crystal, space group, case, method, remark, result
Rb₂BaHf₃Pb₅S₁₃, Cmcm, -, ML-r2SCAN+rVV10, -, elastic shear modulus 24.6 GPa
film of AuBr(001) on SnO₂(101), -, -, ML-r2SCAN+rVV10 with HSE06 band edges, -, VBO (film relative to the substrate) 2.23 eV
VFeTe₃, P321, -, ML-r²SCAN, -, Drude plasma frequency 1.09 eV
"interface of SrSnₓTi₁₋ₓO₃ (x = 0.5) with YLuO₃, strained to BiAl₀.₅Y₀.₅O₃ (001)", -, -, an ML model of a dielectric-dependent hybrid + SOC, this method failed a lab check, CBO (second layer relative to the first layer) 1.99 eV
Mn2Au, C2/m, -, ML-r²SCAN, -, elastic shear modulus 48.9 GPa
BaCu₂Si₂O₇, Pnma, -, ML-HSE, -, ε_inf 3.14
Ra₂MoO₄, Pnma, "neutral Ra vacancy, Ra-rich", ML-r2SCAN+U, -, E_f 3.16 eV
UAu, Cmcm, (010) face, ML-RPBE, -, S adsorption energy (RPBE) -2.09 eV
"interface of GaAs with InₓAl₁₋ₓP (x = 0.625), strained to GaAs (110)", -, -, ML-HSE06 + SOC, this method failed a lab check, CBO (second layer relative to the first layer) 0.18 eV
ScZr₂Rh₃, R32, -, ML-r²SCAN, -, predicted bandgap 0.00 eV
"a-Ge–Sb–Se–S (20 at.% Ge, 13 at.% Sb, 26 at.% Se and 41 at.% S)", -, -, an ML model of a learned potential, -, mass density 3.53 g cm⁻³
Mo3Re2C4, R3m, (11-20) surface, ML-r²SCAN, -, work function φ 4.64 eV
C₁₈H₂₆F₁₂HgO₂P₂Se₂, P1̄, -, ML-r2SCAN+rVV10, -, predicted bandgap 3.03 eV
Pt in Al at 750 K, -, -, ML-r²SCAN, -, segregation free energy at grain boundaries (ΔF_seg) -0.56 eV
Ca₃Bi, I4/mmm, (001) face, ML-r²SCAN, -, work function φ 2.64 eV
Be₂SnSiAs₄, I4̄, Al dopant on a Sn site, ML-r2SCAN with HSE06 band edges, further charges may be stable, trap level E_t − E_v (-/0) 0.03 eV
NaCu(IO₃)₃, P1̄, -, ML-r2SCAN and HSE06, -, static dielectric constant κ 8.9
a-HfSrOx (Hf:Sr = 77:23), -, -, ML-r2SCAN+rVV10, a learned potential made the glass, mass density 8.20 g cm⁻³
Cu₂AuO₂(AsO₄), Cmc2₁, -, ML-r²SCAN, -, average electron effective mass 3.2 m_0
ZrMn₄Fe₈, Cmce, -, ML-r²SCAN, -, elastic shear modulus 68 GPa
wurtzite-stannite Cu₂ZnSiSe₄, -, temperature: 300, ML-r2SCAN+rVV10, -, "lattice contribution to the thermal conductivity at room temperature (directional average, single isotope per element, r2SCAN + BTE) 5.1 W/(m K)"
BaCuGa, P6₃/mmc, "single Cu ↔ Ga site swap, charge: 0", ML-r²SCAN, -, swap energy ΔE_swap for two nearby atoms 0.12 eV
La₄Mg₃Ga₂Ni₂Rh₄, Pm, -, ML-r²SCAN, -, Drude plasma frequency 2.78 eV
CsSbN₂, Pbca, -, ML-r2SCAN+rVV10, -, formation energy per atom 0.02 eV atom⁻¹